This document contains no calculations or measurements, only machine-learned estimates of what each named method would give. Some random noise has been added.

Based on ML-r2SCAN meta-GGA, the segregation energy (best interface site versus semiconductor bulk, negative values favour pile-up) for the manganese interstitial at the interface of ScIn3 on Si(001) (remark: an idealized interface) is estimated at -1.50 eV.
For the association energy (> 0 is attractive) for neutral pair from neutral constituents for a pair made of a substitutional Br impurity at the Se site and B at an interstitial site in 2H-tungsten diselenide, the ML-HSE06 hybrid DFT value is 0.76 eV.
With ML-r2SCAN+rVV10, the work of adhesion (energy per area to part the interface into relaxed surfaces, leaving the impurity where the energy is lower) for a film of Pb(111) on Hf-terminated HfB2(0001) with sulfur at 3.9 atoms per nm² at the interface (remark: this method has passed no lab check, and failed one on pairs that react) is 1.17 J/m².
For a nearest-neighbor Mn$_{Sr}$–Pd$_{Sr}$ pair in antiferrodistortive STO, ML-HSE06 hybrid DFT gives the complex binding energy for neutral defects (positive means attraction) as 0.59 eV.
For a system consisting of the ruthenium adatom paired with one tin atom in place of a host Mo atom at nearest-neighbour distance in single-layer MoSe2, the ML-HSE06 hybrid DFT defect binding energy (pair and separate parts all uncharged, positive means bound) is about 2.57 eV.
Applied to diamond-cubic Ge (Fd-3m, no. 227) containing one iron atom in an interstitial position attached to a vacancy decorated with two Te on adjacent substitutional sites, ML-HSE06 hybrid DFT gives the trap binding energy (last interstitial only, all species neutral, positive if trapped) as about 2.76 eV.
The value we adopt for the ML-r2SCAN meta-GGA best-site segregation energy of arsenic on a host lattice site at the interface that Ge(001) forms with Pb (remark: an idealized interface) is -1.5 eV.
Our ML-HSE06 hybrid DFT estimate of the pair binding energy (positive = bound) for neutral defects for the Br_C-Mg_Si complex in 4H-SiC is 4.55 eV.
We report the ML-HSE06 hybrid DFT E_b (neutral defects, energy cost of separating the pair) for a B_Al-O_N pair in wurtzite aluminium nitride (P63mc, No. 186) as 2.3 eV.
Estimated separation energy per unit area (after relaxation, impurity kept on the side that minimizes the energy) for the interface between NiAl(110) and Sc-terminated ScB2(11-21) containing titanium at 0.43 monolayer coverage (remark: not checked against measurements) (ML-r2SCAN meta-GGA): about 3.1 J/m².
The ML-r2SCAN+rVV10 prediction for the relaxed film-substrate work of separation of an interface holding 7.3e14 atoms/cm² of titanium between Pb(111) and Zr-terminated Zr2SnC(0001) (remark: this method has passed no lab check, and failed one on pairs that react) is 2.97 J/m².
Next is the Au interstitial paired with substitutional C on the O site in bixbyite In<sub>2</sub>O<sub>3</sub>, where ML-HSE06 hybrid DFT puts the binding energy (positive if they attract) (between neutral defects) at 1.48 eV.
Result for the Sn–Br complex (SnAl–BrO) in alpha-aluminum(III) oxide (No. 167), ML-HSE06 hybrid DFT level, pairing energy for neutral pair from neutral constituents (positive if bound): about -0.1 eV.
At the ML-r2SCAN meta-GGA level, the interfacial segregation energy for the PtGa2 (fluorite type)/Ge(111) heterointerface hosting an extra nitrogen atom between lattice sites (remark: an idealized interface) is about -0.75 eV.
